Formula; Symmetry; System; Theory; Remark; Result
rhombohedral BiTlNa2Br6; #146; -; ML-r2SCAN+rVV10; -; conduction-band effective mass 1.46 m_e
Rb2BiS2Br4; I4/m; -; ML-r2SCAN+rVV10; -; estimated bandgap 1.39 eV
Ba24TlTe2O27; P4mm; (001) surface; ML-RPBE; -; RPBE E_ad(OH) -0.04 eV
amorphous As35Si9S56; -; -; ML-r2SCAN+D3; a learned potential made the glass; energy of formation -0.22 eV/atom